Estimated by a model fitted to DFT

| formula | theory | work of separation [J/m²] |
|---|---|---|
| P63/mmc Ru(0001) on Pnma Cr3C(010) | ML-estimated r2SCAN+rVV10 | 6.35 |